# Estimates from a network trained on simulations for possibly hypothetical materials

| Crystal | Method | Remark | Rigid work of separation [J m⁻²] |
|---|---|---|---|
| crystalline Ag3MoN4 on top of a-HfO2 | ML-r2SCAN | a learned potential made the glass | 1.5 |
| Co3Nb on top of a-HfO2, interfacial oxygen 7 nm⁻² | ML-r2SCAN | a learned potential made the glass | 3.1 |
| crystalline NbSr on amorphous Al2O3 | ML-r2SCAN | a learned potential made the glass | 3.0 |
| crystalline Ca3SrN4 on top of a-HfSiO4, interfacial oxygen 2 nm⁻² | ML-r2SCAN | a learned potential made the glass | 2.5 |
| crystalline NbW on top of a-Al2O3, interfacial oxygen 4.5 nm⁻² | ML-r2SCAN | a learned potential made the glass | 2.2 |
| V3Ca on top of a-ZrO2 | ML-r2SCAN | a learned potential made the glass | 3.2 |
| CdNi on amorphous HfO2 with 4.5 O/nm² between them | ML-r2SCAN | a learned potential made the glass | 2.6 |
| crystalline MoRuN2 on top of a-HfO2 | ML-r2SCAN | a learned potential made the glass | 2.1 |
| MgPt on top of a-Al2O3 | ML-r2SCAN | a learned potential made the glass | 1.9 |
| Fe3Bi on amorphous ZrO2 with 4.5 O/nm² between them | ML-r2SCAN | a learned potential made the glass | 1.7 |
| crystalline VWN2 on top of a-HfO2 | ML-r2SCAN | a learned potential made the glass | 2.3 |
| largely disordered La3Y on top of a-Al2O3, interfacial oxygen 2 nm⁻² | ML-r2SCAN | a learned potential made the glass | 3.9 |